Task: estimate the ML-r2SCAN with HSE06 band edges result for a Se atom occupying an O lattice site in monoclinic Ca3CeTh4O16 (space group C2, monoclinic) (at the chemical potential limit most favorable to the defect) (remark: further charges may be stable).
Answer: formation energy with the Fermi level at midgap 3.19 eV

Q: What does ML-r2SCAN with HSE06 band edges give for the Ge(110)–Re2P interface (remark: this method failed a lab check)?
A: The ΦBn is 0.52 eV.

Q: What does ML-r2SCAN+rVV10 with HSE06 band edges give for the NbGa3(101)/CaO(100) contact, lattice match 2 (remark: this method failed a lab check)?
A: The ΦBn is 1.75 eV.

Task: estimate the ML-r2SCAN with HSE06 band edges result for VZn3 on AlGaAs2(001) (remark: this method failed a lab check).
Answer: ΦBn 0.99 eV